At the ML-r2SCAN with HSE06 band edges level, a NbRh3/InGaAs2(001) stack (remark: this method failed a lab check) shows an n-type Schottky barrier height of 0.02 eV.

At the ML model of a dielectric-dependent hybrid + spin-orbit coupling level, LaSc0.5Lu0.5O3/KTaO3 on SrSnO3(001) (remark: this method failed a lab check) shows an electron barrier from the first layer into the second layer of -2.89 eV.

According to ML-r2SCAN+rVV10, amorphous La66Pd21Na10Ti3 oxide (remark: a learned potential made the glass) has a Young's modulus of 74 GPa.

At the ML-r2SCAN level, Ca2Ni4AuGe3 [P4mm] shows a bulk modulus B of 103 GPa.